Fe5Ge3 (I4/mcm, tetragonal), Ge–Fe antisite pair, charge: 0; ML-r²SCAN; energy to exchange two nearby atoms 1.41 eV
CaTiSiO5 (P-1, triclinic); ML-HSE; electronic permittivity 3.77
Zr (10-10) contact to monolayer GaS; ML-r2SCAN+rVV10; unrelaxed work of separation 6.40 J/m²
RhIrPd2 (R3m); ML-r²SCAN; plasma frequency 6.69 eV
Sc2Ag3BiS6 (C2/m, monoclinic); ML-r²SCAN; static dielectric constant 41.6
Sr2ZnSnN (P21/m); ML-r²SCAN; resistivity at 300 K 59 μΩ cm
Tl (0001)–ZnWO4 (010) interface; ML-r2SCAN+rVV10 (remark: this method failed a lab check); work of separation 0.48 J/m²
V3Fe7PdGa (P3m1, trigonal); ML-r²SCAN; shear modulus 70 GPa
AlSb (F-43m), Te on Sb's site; ML-r2SCAN with HSE06 band edges (remark: further charges may be stable); transition level above valence band (+1/0) 1.65 eV
TlCuAgI3Br3 (C2); ML-r2SCAN+rVV10; hole mass 1.55 m_e
Ca2Y3Al3 (P1, triclinic); ML-r²SCAN; plasma frequency 1.58 eV
Zn7Be8PdS16 (P1), (311) surface; ML-r2SCAN+rVV10; surface energy 0.82 J/m²
MAX-phase Ti2GaN (0001) on a zinc-blende ZnTe (100) substrate; ML-r2SCAN+rVV10 with HSE06 band edges (remark: this method failed a lab check); electron barrier 1.17 eV
YIn2Au4Al (R-3m); ML-r²SCAN; predicted band gap 0.00 eV
Na2PuSbS4 (C2); ML-r²SCAN (remark: without LO-TO splitting); highest zone-center phonon frequency 279 cm⁻¹
In2AsP (R3m), P vacancy; ML-DD-RSH-CAM (remark: further charges may be stable); transition level above valence band (0/-1) 0.75 eV
tetragonal TiAlN2 (001) [rock salt (100)] on a monoclinic Al2O3 (100) substrate; ML-r2SCAN+rVV10 with HSE06 band edges (remark: this method failed a lab check); electron barrier 0.92 eV
In0.0625Al0.125Ga0.8125As0.75P0.25/In0.3125Ga0.6875Sb heterojunction on GaAs(001); ML-HSE06+SOC (remark: this method failed a lab check); electron barrier from the first layer into the second -0.17 eV
CaLa gate electrode on amorphous Al2O3, interfacial oxygen 4.5 nm⁻²; ML-r²SCAN (remark: a learned potential made the glass); unrelaxed work of separation 2.85 J/m²
TiSe2 contact to monolayer InSe; ML-r2SCAN+rVV10 with HSE06 band edges (remark: this method failed a lab check); electron barrier 1.34 eV
Ir3Ga7(310) slab (Im-3m, cubic); ML-RPBE; adsorption energy of H by RPBE -0.32 eV
NaIn(IO3)4 (P21/c, monoclinic); ML-HSE; predicted band gap 4.71 eV
ordered Mg0.75Zn0.25S (P-43m, cubic), F_{S}, at the chemical potential limit most favorable to the defect; ML-r2SCAN with HSE06 band edges (remark: further charges may be stable); formation energy with Fermi level in mid gap 0.98 eV
Ga(010) on MgWO4(010) (wolframite structure); ML-r2SCAN+rVV10 with HSE06 band edges; electron barrier 0.85 eV
Ag (001)–SrSnO3 (001) interface; ML-r2SCAN+rVV10 with HSE06 band edges; electron barrier 0.44 eV
Ac3Ta2Ge2N4(001) slab (I4/mmm, tetragonal); an ML model of the study of adsorption in HSE06+D4 (starting from r2SCAN's structures); adsorption energy of Cl by HSE06+D4 -2.12 eV
Ba5Sn3(11-22) slab (P63/mcm, hexagonal); ML-r2SCAN+rVV10; work function 2.65 eV
Ba3SrAg2Bi2 (Amm2, orthorhombic); ML-PBEsol+SOC; resistivity at 300 K 127 μΩ cm
HfZn5Pt (P4/mmm, tetragonal); ML-r²SCAN; predicted band gap 0.00 eV
glassy Nb18.7Si11.5O69.8; ML-r²SCAN (remark: a learned potential made the glass); static dielectric constant 12.0
glassy germanium-tellurium-sulfur (25 at.% Ge, 11 at.% Te and 64 at.% S); ML-r2SCAN+rVV10 (remark: a learned potential made the glass); density 2.99 g/cm³
Ba4Sr2Ge3Sb3As3 (P321), (11-20) surface, from the bulk band edges; ML-r2SCAN+rVV10; ionization potential 3.10 eV